Provenance: each value below was estimated by a machine-learned model emulating the named method, and none was calculated or measured. Some random noise has been added.

Within ML-HSE06, the pair binding energy (neutral pair from neutral constituents, positive = bound) for interstitial Hf next to interstitial W in monoclinic ZrO2 (P21/c) comes to -0.30 eV.
With the ML-r2SCAN functional, the segregation energy (minimum dopant energy over interface sites minus its energy within the semiconductor) for a single Zr interstitial at an interface site in the Pd2Si/SiGe(110) stack (remark: an idealized interface) works out to -2.0 eV.
[ML-r2SCAN] The segregation energy per dopant atom for the Li interstitial at the interface that SiGe(100) forms with amorphous La0.6Sc0.4O1.5 (remark: an idealized interface; a learned potential made the glass) is -1.4 eV.
The ML-r2SCAN number for the work of separation (relaxed, with the impurity staying on whichever surface gives the lower energy) of the Pb(111)/baddeleyite-type ZrO2(-111) interface with Al at 7.5 atoms per nm² (remark: not checked against measurements) is 1.1 J/m^2.
Note on diamond cubic Si (Fd-3m) containing one vanadium atom in an interstitial position attached to a cluster of one Zn substituted next to a vacancy (remark: all defects neutral): interstitial trapping energy with ML-HSE06 is 2.63 eV.
According to ML-HSE06, the pair binding energy (isolated defects minus complex) for neutral defects for the complex formed by Ti at an interstitial site and a Bi substitutional in diamond-cubic Ge (Fd-3m) equals 0.40 eV.
With ML-r2SCAN, the dopant segregation energy (positive if the dopant prefers the semiconductor interior to every interface site) for interstitial Ta where amorphous Y0.8Al0.2O1.5 meets Si(100) (remark: an idealized interface; a learned potential made the glass) is -0.8 eV.
Next is a layer of Li(110) on a substrate of Mo2C(111) with 13.3 atoms of F per square nanometre sandwiched between them (remark: this method has passed no lab check, and failed one on pairs that react), where ML-r2SCAN+rVV10 puts the work of separation after relaxation at 1.9 J/m^2.
This section concerns a nearest-neighbor Au_Al–B_i pair in corundum (Al2O3), whose pair binding energy for neutral defects (isolated defects minus complex) in ML-HSE06 is 7.81 eV.
ML-r2SCAN+rVV10 puts the separation energy per unit area (after relaxation, impurity kept on the side that minimizes the energy) for an interface holding 9.0 N atoms per square nanometre between Pt(111) and α-cristobalite-type SiO2(001) (remark: this method failed a lab check: a work of adhesion's change between two substrates) at 0.6 J/m^2.
Estimated binding energy (positive if they attract) (between neutral defects) for Mg on Ge's site next to interstitial Co in diamond-cubic Ge (Fd-3m) (ML-HSE06): 1.78 eV.
The ML-HSE06 E_b (energy cost of separating the pair) for neutral pair from neutral constituents for a Zn_La-Naᵢ pair in rhombohedral LAO (R3̄c, no. 167) is 6.4 eV.
Based on ML-HSE06, the pair binding strength (energy by which the neutral pair lies below its separate neutral constituents) for 1L-WS2 with Ag occupying one W site sitting right next to the S monovacancy is estimated at 1.6 eV.
The ML-r2SCAN separation energy per unit area (after relaxation, impurity kept on the side that minimizes the energy) for an overlayer of Cu(111) on Ta-ended Ta2N(0001) with Si at a coverage of 0.23 ML at the buried interface (remark: not checked against measurements) is about 2.81 J/m^2.
The ML-HSE06 number for the attachment energy (one extra neutral interstitial joining a neutral cluster, positive if bound) of an interstitial Ru atom held at the vacancy-dopant cluster Se3V in diamond-cubic Ge (Fd-3m) is about 1.6 eV.
Estimated interfacial work of separation (both surfaces relaxed, impurity retained by the one that binds it more strongly) for the W(110)/PtSi(111) boundary decorated with P at 0.17 monolayer coverage (remark: this method has passed no lab check, and failed one on pairs that react) (ML-r2SCAN+rVV10): 3.09 J/m^2.
System: Si-site Li paired with Si-site W in zinc blende SiGe (F$\bar{4}$3m, No. 216, ordered arrangement of the alloy atoms); functional: ML-HSE06; E$_{b}$ (neutral defects, positive = bound): about 0.7 eV.
According to ML-HSE06, the binding energy of the complex for neutral pair from neutral constituents (> 0 is attractive) for Cr on Ge's site next to interstitial Cl in diamond-cubic Ge (Fd-3m) equals 0.7 eV.
